Properties predicted by machine learning for known or invented materials (not calculations):

According to ML-r²SCAN+U on a learned potential's paths, interstitial Mo (Mo_i) diffusion in ordered W0.6Mo0.4O3 (Pnma) (ion charge: 3, path: the easiest) has a barrier height for migration of 1.60 eV. At the ML-r²SCAN+rVV10 with HSE06 band edges level, a native Zn interstitial in ordered Mg0.5Zn0.5Se (P3m1) (in the growth that favours it most) (remark: further charges may be stable) shows a defect formation energy at mid-gap of 1.38 eV. At the ML-DFT-r2SCAN level, amorphous Si0.81Y0.19O0.953N0.635 (remark: a learned potential made the glass) shows a ΔE_f of -2.25 eV/atom. At the ML-r²SCAN with HSE06 band edges level, W on N's site in ScWN3 (P21/m) (remark: further charges may be stable) shows a (0/+1) level relative to the valence band maximum of 2.28 eV.